Surrogate-model predictions

I4/mcm Ir3Si(001) on Fm-3m TbN(100) by ML-estimated r²SCAN+rVV10 (remark: this method failed a lab check: work of separation) => separation work 2.83 J m-2
cubic TbHg (100) grown on monoclinic ZnV2O6 (201) by ML-estimated r²SCAN+rVV10 (remark: this method failed a lab check: work of separation) => separation work 3.49 J m-2
CsCl-type TiRe (100) grown on orthorhombic LaAsTe (101) by ML-estimated r²SCAN+rVV10 (remark: this method failed a lab check: work of separation) => separation work 2.04 J m-2
P4/mmm FePt(100) on I-42d CuInSe2(103) by ML-estimated r²SCAN+rVV10 (remark: this method failed a lab check: work of separation) => separation work 2.22 J m-2
fcc Cu (100) grown on cubic ZnS (111)B by ML-estimated r²SCAN+rVV10 (remark: this method failed a lab check: work of separation) => separation work 1.37 J m-2
α-Tl (0001) grown on face-centered cubic Pd (111) by ML-estimated r²SCAN+rVV10 => separation work 2.65 J m-2
C54 RuAl2 (001) grown on orthorhombic Sb2Se3 (100) by ML-estimated r²SCAN+rVV10 => separation work 1.06 J m-2
In (101)/PdSi (011) by ML-estimated r²SCAN+rVV10 (remark: this method has passed no lab check, and failed one on pairs that react) => ideal work of separation (W_sep) 1.64 J m-2
C2/m Sr2Ru3O10(10-1) on Pm-3m TiRu(110) by ML-estimated r²SCAN+rVV10 => separation work 5.21 J m-2
monoclinic Gd3BiO3 (100) grown on cubic NaCl (100) by ML-estimated r²SCAN+rVV10 => separation work 0.41 J m-2
Fm-3m Ir2P(110) on Pm-3m SrHg(111) by ML-estimated r²SCAN+rVV10 => separation work 2.23 J m-2
orthorhombic Pd3S (110) grown on orthorhombic CuSe2 (010) by ML-estimated r²SCAN+rVV10 => separation work 1.57 J m-2
anosovite-type Ta3N5 (001) grown on rhombohedral ZnSnF6 (01-12) by ML-estimated r²SCAN+rVV10 => separation work 0.98 J m-2
MgCu2-type YPt2 (111) grown on orthorhombic SrCaSn (100) by ML-estimated r²SCAN+rVV10 (remark: this method failed a lab check: work of separation) => separation work 1.85 J m-2
tetragonal CuAl2 (110) grown on hexagonal Al5C3N (0001) by ML-estimated r²SCAN+rVV10 (remark: this method failed a lab check: work of separation) => separation work 1.12 J m-2
I41/amd Sn(100) on Pmmn CuTe(001) by ML-estimated r²SCAN+rVV10 => separation work 0.46 J m-2